{"formula": "amorphous SiO2/HfO2 with an oxide layer of 50% Ba and 50% Lu", "xc": "ML-r2SCAN", "remark": "a learned potential made the glass; this method failed a lab check; the HfO2 is largely crystalline", "threshold voltage shift [V]": -0.869}
{"formula": "amorphous SiO2–HfO2 dielectric stack incorporating a layer of Ta–W–O with cation fractions of 50% Ta and 50% W", "xc": "ML-r2SCAN", "remark": "a learned potential made the glass; this method failed a lab check; the HfO2 is largely crystalline", "threshold voltage shift [V]": -0.231}
{"formula": "amorphous SiO2–HfO2 dielectric stack incorporating a layer of Sc–C–O with cation fractions of 75% Sc and 25% C", "xc": "ML-r2SCAN", "remark": "a learned potential made the glass; this method failed a lab check; the HfO2 is largely crystalline", "threshold voltage shift [V]": -0.178}
{"formula": "amorphous SiO2–HfO2 dielectric stack incorporating a layer of Zr–Th–O with cation fractions of 75% Zr and 25% Th", "xc": "ML-r2SCAN", "remark": "a learned potential made the glass; this method failed a lab check; the HfO2 is largely crystalline", "threshold voltage shift [V]": -0.177}
{"formula": "amorphous SiO2–HfO2 dielectric stack incorporating a layer of Dy–Sm–O with cation fractions of 75% Dy and 25% Sm", "xc": "ML-r2SCAN", "remark": "a learned potential made the glass; this method failed a lab check; the HfO2 is largely crystalline", "threshold voltage shift [V]": -0.415}
{"formula": "amorphous SiO2/HfO2 with an oxide layer of 50% Ce and 50% Sr", "xc": "ML-r2SCAN", "remark": "a learned potential made the glass; this method failed a lab check; the HfO2 is largely crystalline", "threshold voltage shift [V]": -0.732}
{"formula": "amorphous SiO2–HfO2 dielectric stack incorporating a layer of Po–Ta–O with cation fractions of 50% Po and 50% Ta", "xc": "ML-r2SCAN", "remark": "a learned potential made the glass; this method failed a lab check; the HfO2 is largely crystalline", "threshold voltage shift [V]": -0.803}
{"formula": "amorphous SiO2–HfO2 dielectric stack incorporating a layer of Ag–Zr–O with cation fractions of 50% Ag and 50% Zr", "xc": "ML-r2SCAN", "remark": "a learned potential made the glass; this method failed a lab check; the HfO2 is largely crystalline", "threshold voltage shift [V]": -0.677}
{"formula": "SiO2/HfO2 (amorphous, dipole layer: Se oxide, cation dose: 3.6×10¹⁴/cm²)", "xc": "ML-r2SCAN", "remark": "a learned potential made the glass; this method failed a lab check; the HfO2 is largely crystalline", "threshold voltage shift [V]": -0.820}
{"formula": "amorphous SiO2/HfO2 with an oxide layer of 50% Rb and 50% V", "xc": "ML-r2SCAN", "remark": "a learned potential made the glass; this method failed a lab check; the HfO2 is largely crystalline", "threshold voltage shift [V]": -1.223}
{"formula": "amorphous SiO2–HfO2 dielectric stack incorporating a layer of Ac–W–O with cation fractions of 75% Ac and 25% W", "xc": "ML-r2SCAN", "remark": "a learned potential made the glass; this method failed a lab check; the HfO2 is largely crystalline", "threshold voltage shift [V]": -0.513}
{"formula": "amorphous SiO2–HfO2 dielectric stack incorporating a layer of Ba–Tb–O with cation fractions of 75% Ba and 25% Tb", "xc": "ML-r2SCAN", "remark": "a learned potential made the glass; this method failed a lab check; the HfO2 is largely crystalline", "threshold voltage shift [V]": -1.164}
{"formula": "amorphous SiO2–HfO2 dielectric stack incorporating a layer of Na–Nb–O with cation fractions of 50% Na and 50% Nb", "xc": "ML-r2SCAN", "remark": "a learned potential made the glass; this method failed a lab check; the HfO2 is largely crystalline", "threshold voltage shift [V]": -1.029}
{"formula": "amorphous SiO2/HfO2 with an oxide layer of 75% Ag and 25% Ti", "xc": "ML-r2SCAN", "remark": "a learned potential made the glass; this method failed a lab check; the HfO2 is largely crystalline", "threshold voltage shift [V]": -0.859}
{"formula": "amorphous SiO2–HfO2 dielectric stack incorporating a layer of La–Ag–O with cation fractions of 75% La and 25% Ag", "xc": "ML-r2SCAN", "remark": "a learned potential made the glass; this method failed a lab check; the HfO2 is largely crystalline", "threshold voltage shift [V]": -0.815}
{"formula": "amorphous SiO2/HfO2 with an oxide layer of 50% Ta and 50% Y", "xc": "ML-r2SCAN", "remark": "a learned potential made the glass; this method failed a lab check; the HfO2 is largely crystalline", "threshold voltage shift [V]": -0.194}
{"formula": "amorphous SiO2–HfO2 dielectric stack incorporating a layer of Ta–W–O with cation fractions of 75% Ta and 25% W", "xc": "ML-r2SCAN", "remark": "a learned potential made the glass; this method failed a lab check; the HfO2 is largely crystalline", "threshold voltage shift [V]": -0.226}
{"formula": "amorphous SiO2–HfO2 dielectric stack incorporating a layer of Dy–Ge–O with cation fractions of 75% Dy and 25% Ge", "xc": "ML-r2SCAN", "remark": "a learned potential made the glass; this method failed a lab check; the HfO2 is largely crystalline", "threshold voltage shift [V]": -0.312}
{"formula": "amorphous SiO2/HfO2 with an oxide layer of 50% Be and 50% Na", "xc": "ML-r2SCAN", "remark": "a learned potential made the glass; this method failed a lab check; the HfO2 is largely crystalline", "threshold voltage shift [V]": -0.869}
{"formula": "amorphous SiO2/HfO2 with an oxide layer of 50% Lu and 50% Pm", "xc": "ML-r2SCAN", "remark": "a learned potential made the glass; this method failed a lab check; the HfO2 is largely crystalline", "threshold voltage shift [V]": -0.399}
{"formula": "amorphous SiO2–HfO2 dielectric stack incorporating a layer of Al–Ga–O with cation fractions of 50% Al and 50% Ga", "xc": "ML-r2SCAN", "remark": "a learned potential made the glass; this method failed a lab check; the HfO2 is largely crystalline", "threshold voltage shift [V]": 0.166}
{"formula": "amorphous SiO2–HfO2 dielectric stack incorporating a layer of La–Yb–O with cation fractions of 50% La and 50% Yb", "xc": "ML-r2SCAN", "remark": "a learned potential made the glass; this method failed a lab check; the HfO2 is largely crystalline", "threshold voltage shift [V]": -0.468}
{"formula": "SiO2/HfO2 (amorphous, dipole layer: P oxide, cation dose: 10.9×10¹⁴/cm²)", "xc": "ML-r2SCAN", "remark": "a learned potential made the glass; this method failed a lab check; the HfO2 is largely crystalline", "threshold voltage shift [V]": -0.478}
{"formula": "amorphous SiO2–HfO2 dielectric stack incorporating a layer of U–Dy–O with cation fractions of 75% U and 25% Dy", "xc": "ML-r2SCAN", "remark": "a learned potential made the glass; this method failed a lab check; the HfO2 is largely crystalline", "threshold voltage shift [V]": -0.186}
{"formula": "amorphous SiO2–HfO2 dielectric stack incorporating a layer of Ge–Na–O with cation fractions of 50% Ge and 50% Na", "xc": "ML-r2SCAN", "remark": "a learned potential made the glass; this method failed a lab check; the HfO2 is largely crystalline", "threshold voltage shift [V]": -0.867}
{"formula": "amorphous SiO2/HfO2 with an oxide layer of 50% Al and 50% Yb, at 10.9×10¹⁴ cations/cm²", "xc": "ML-r2SCAN", "remark": "a learned potential made the glass; this method failed a lab check; the HfO2 is largely crystalline", "threshold voltage shift [V]": -0.084}
{"formula": "amorphous SiO2–HfO2 dielectric stack incorporating a layer of Ra–La–O with cation fractions of 75% Ra and 25% La", "xc": "ML-r2SCAN", "remark": "a learned potential made the glass; this method failed a lab check; the HfO2 is largely crystalline", "threshold voltage shift [V]": -1.025}
{"formula": "amorphous SiO2/HfO2 with an oxide layer of Hg, at 3.6×10¹⁴ cations/cm²", "xc": "ML-r2SCAN", "remark": "a learned potential made the glass; this method failed a lab check; the HfO2 is largely crystalline", "threshold voltage shift [V]": -0.661}
{"formula": "amorphous SiO2–HfO2 dielectric stack incorporating a layer of Sc–B–O with cation fractions of 75% Sc and 25% B", "xc": "ML-r2SCAN", "remark": "a learned potential made the glass; this method failed a lab check; the HfO2 is largely crystalline", "threshold voltage shift [V]": -0.127}
{"formula": "amorphous SiO2/HfO2 with an oxide layer of 75% P and 25% Ta", "xc": "ML-r2SCAN", "remark": "a learned potential made the glass; this method failed a lab check; the HfO2 is largely crystalline", "threshold voltage shift [V]": -0.524}
{"formula": "amorphous SiO2–HfO2 dielectric stack incorporating a layer of Y–Lu–O with cation fractions of 75% Y and 25% Lu", "xc": "ML-r2SCAN", "remark": "a learned potential made the glass; this method failed a lab check; the HfO2 is largely crystalline", "threshold voltage shift [V]": -0.348}